# Neural-network predictions for known or invented materials (not simulated directly)

ML-HSE06 hybrid DFT gives substitutional H on the Se site (H<sub>Se</sub>) in tetragonal Cd<sub>4</sub>BeSe<sub>5</sub> [I-4] (remark: further charges may be stable) an ε(+/0) − E<sub>v</sub> of 1.64 eV. ML-r²SCAN with HSE06 band edges predicts that a Tb-on-In substitution in ordered In0.5Al0.5N [I-42d] (remark: further charges may be stable; 4f levels left out) has an ε(+/0) − E<sub>v</sub> of 0.10 eV. ML-r²SCAN with HSE06 band edges gives a native O interstitial (O<sub>i</sub>) in monoclinic BaSi(PO<sub>4</sub>)<sub>2</sub> [C2/m] (remark: further charges may be stable) an ε(+/0) − E<sub>v</sub> of 1.33 eV. ML-r²SCAN with HSE06 band edges gives substitutional Si on the vanadium site (Si<sub>V</sub>) in monoclinic V<sub>2</sub>Te<sub>2</sub>O<sub>9</sub> [P2<sub>1</sub>/c] (remark: further charges may be stable) an ε(+/0) − E<sub>v</sub> of 0.94 eV. ML-HSE06 hybrid DFT predicts that substitutional F on the O site (F<sub>O</sub>) in ordered inverse spinel magnesium gallate [P4<sub>1</sub>22] (remark: further charges may be stable) has an ε(+/0) − E<sub>v</sub> of 4.73 eV. ML-r²SCAN+rVV10 with HSE06 band edges gives substitutional Si on the Bi site (Si<sub>Bi</sub>) in orthorhombic Na<sub>2</sub>AuBi [Cmcm] (remark: further charges may be stable) an ε(+/0) − E<sub>v</sub> of 0.05 eV. ML-HSE06 hybrid DFT predicts that a P vacancy (V<sub>P</sub>) in orthorhombic Si<sub>2</sub>OP<sub>2</sub> [Cmc2<sub>1</sub>] (remark: further charges may be stable) has an ε(+/0) − E<sub>v</sub> of 1.00 eV. ML-HSE06 hybrid DFT gives substitutional In on the Sn site (In<sub>Sn</sub>) in orthorhombic Sn<sub>3</sub>GeO<sub>8</sub> [Immm] (remark: further charges may be stable) an ε(+/0) − E<sub>v</sub> of 0.04 eV. ML-r²SCAN with HSE06 band edges gives Er on Mg's site in MgSi2O2(AsO4)2 [P21/c] (remark: further charges may be stable; 4f levels left out) an ε(+/0) − E<sub>v</sub> of 4.55 eV. ML-r²SCAN with HSE06 band edges predicts that Li in an interstitial position (Li<sub>i</sub>) in scheelite-type calcium selenate (remark: further charges may be stable) has an ε(+/0) − E<sub>v</sub> of 4.38 eV. ML-r²SCAN+rVV10 with HSE06 band edges predicts that antisite Ca on the Te sublattice (Ca<sub>Te</sub>) in monoclinic CaYAuTe<sub>3</sub> [P2<sub>1</sub>/m] (remark: further charges may be stable) has an ε(+/0) − E<sub>v</sub> of 0.46 eV. ML-HSE06 hybrid DFT predicts that substitutional Se on the O site (Se<sub>O</sub>) in triclinic molybdenum(VI) oxide (MoO<sub>3</sub>) [P-1] (remark: further charges may be stable) has an ε(+/0) − E<sub>v</sub> of 2.55 eV. ML-r²SCAN with HSE06 band edges predicts that H in an interstitial position (H<sub>i</sub>) in monoclinic Cu<sub>2</sub>MoO<sub>6</sub> [C2/m] (remark: further charges may be stable) has an ε(+/0) − E<sub>v</sub> of 1.40 eV. ML-r²SCAN with HSE06 band edges gives a P vacancy (V<sub>P</sub>) in rhombohedral Li<sub>4</sub>RaP<sub>2</sub> [R-3m] (remark: further charges may be stable) an ε(+/0) − E<sub>v</sub> of 1.44 eV. ML-HSE06 hybrid DFT predicts that substitutional Zr on the Ta site (Zr<sub>Ta</sub>) in triclinic ZnTaO<sub>3</sub>F [P-1] (remark: further charges may be stable) has an ε(+/0) − E<sub>v</sub> of 0.68 eV. ML-DD-RSH-CAM predicts that substitutional Ag on the Zr site (Ag<sub>Zr</sub>) in triclinic Ca<sub>2</sub>ZrTiSi<sub>2</sub>O<sub>10</sub> [P-1] (remark: further charges may be stable) has an ε(+/0) − E<sub>v</sub> of 1.78 eV.